compound, symmetry, method, remark, result
NaErTe2, R-3m, ML-r²SCAN+rVV10, -, phonon free energy Fph(200 K) -17 meV atom⁻¹
Y₃Zn₈Ga, "R3m, #160", ML-r²SCAN, -, electrical resistivity times electron mean free path (ρ·λ) for transport along the best axis 19 ×10⁻¹⁶ Ω m²
W₅CrIn₂, "P-4m2, #115", ML-r²SCAN, -, imaginary part of the interband dielectric function at 1.5 eV 32
Sr₂MnSi₂O₈, "C2/m, #12", ML-r²SCAN+U, -, average phonon frequency 436 1/cm
Ca₂CdSe₃, "Pc, #7", ML-DD-r²SCANH with spin-orbit coupling, -, energy by which the lowest direct gap exceeds the band gap with the DD-r2SCANH functional 0.00 eV
"amorphous Si₈₃B₁₂O₅ (at.%, 2.374 g/cc)", -, ML-r²SCAN+rVV10, a learned potential made the glass; the potential biases the coordination, mean coordination 4
BiFe3(BO3)4, R32, ML-r²SCAN+U and HSE06, -, maximum longitudinal piezoelectric strain coefficient 4 pC/N
Cu₃(PO₄)₂(011), "P2₁/c, #14", ML-r²SCAN+U, -, energy of occupied surface states above the valence band maximum 0.28 eV